ML-estimated electron affinity of Si0.04Ge0.96 at 300 K: 4.0 electron-volts